Properties predicted by machine learning for known or invented materials

Calculations on a C-on-Al antisite defect in rhombohedral Al4C3 (#166) with ML-r2SCAN with HSE06 band edges (remark: further charges may be stable) yield a donor level (+1/0) above Ev of 1.95 eV.
Calculations on Ti-Hf-Nb-O glass (cation ratio Ti:Hf:Nb = 64:23:13) with ML-r2SCAN with HSE06's shift (remark: a learned potential made the glass; this method failed a lab check) yield an estimated Tauc optical gap of 4.09 eV.